Surrogate-model predictions

At the estimated r²SCAN+rVV10 level, a hexagonal Dy(0001)/cubic GaP(110) junction (remark: this method failed a lab check: work of separation) shows an ideal work of separation (W_sep) of 2.52 J m-2.
At the estimated r²SCAN+rVV10 level, a tetragonal Zn3P2(001)/orthorhombic CoAsS(010) junction shows an ideal work of separation (W_sep) of 0.89 J m-2.
According to estimated r²SCAN+rVV10, an antiperovskite Ti3InN(110)/cubic AcH2(110) junction has an ideal work of separation (W_sep) of 2.32 J m-2.
According to estimated r²SCAN+rVV10, Fm-3m LaMg3(100) on P-31m BaSb2O6(10-12) (remark: this method failed a lab check: work of separation) has an ideal work of separation (W_sep) of 3.36 J m-2.
According to estimated r²SCAN+rVV10, a fcc Ag(100)/hexagonal Ru7B3(10-10) junction has an ideal work of separation (W_sep) of 2.81 J m-2.
According to estimated r²SCAN+rVV10, a cubic LaRh2(110)/half-Heusler TmNiSb(110) junction (remark: this method failed a lab check: work of separation) has an ideal work of separation (W_sep) of 2.65 J m-2.
At the estimated r²SCAN+rVV10 level, F-43m AlP(100) on I-42m Cu2ZnGeS4(001) shows an ideal work of separation (W_sep) of 2.17 J m-2.
At the estimated r²SCAN+rVV10 level, a fcc Ag(110)/cubic TiN(100) junction shows an ideal work of separation (W_sep) of 1.28 J m-2.
At the estimated r²SCAN+rVV10 level, a cubic KZnF3(110)/orthorhombic BeSiN2(010) junction shows an ideal work of separation (W_sep) of 2.11 J m-2.
According to estimated r²SCAN+rVV10, a D022 NbGa3(001)/orthorhombic CaMnO3(010) junction (remark: this method failed a lab check: work of separation) has an ideal work of separation (W_sep) of 2.74 J m-2.
At the estimated r²SCAN+rVV10 level, a cubic LuRh2(111)/orthorhombic Sr2PdO3(001) junction (remark: this method failed a lab check: work of separation) shows an ideal work of separation (W_sep) of 1.75 J m-2.
According to estimated r²SCAN+rVV10, P6/mmm ScB2(0001) on R-3m RbErS2(0001) (remark: this method failed a lab check: work of separation) has an ideal work of separation (W_sep) of 0.57 J m-2.
According to estimated r²SCAN+rVV10, a rutile IrO2(100)/tetragonal Ga2AsP(112) [zincblende (110)] junction (remark: this method failed a lab check: work of separation) has an ideal work of separation (W_sep) of 1.99 J m-2.
At the estimated r²SCAN+rVV10 level, an α-Ti3SiC2(0001)/orthorhombic AgCu2PS4(010) junction (remark: this method failed a lab check: work of separation) shows an ideal work of separation (W_sep) of 3.22 J m-2.
According to estimated r²SCAN+rVV10, a tetragonal NbP(001)/β′-TaRu(101) junction has an ideal work of separation (W_sep) of 4.27 J m-2.
At the estimated r²SCAN+rVV10 level, a film of Cd(0001) on KCl(110) (rock salt type) (remark: this method failed a lab check: a work of adhesion's change between two substrates) shows a separation work of 0.37 J m-2.